Machine-learning estimates, not calculations

crystal	method	remark	W_sep [J/m2]
cubic SrO(100)/cubic NaBr(100) interface	estimated r2SCAN+rVV10	-	0.37
tetragonal CuAu(110)/stannite-type Ag2ZnSnS4(103) interface	estimated r2SCAN+rVV10	this method failed a lab check: work of separation	1.35
P63/mmc Mo2GaC(0001) on Cmcm HfTe5(021)	estimated r2SCAN+rVV10	-	2.35
hexagonal Ti2GaC(0001)/trigonal SnS2(0001) interface	estimated r2SCAN+rVV10	this method failed a lab check: work of separation	4.08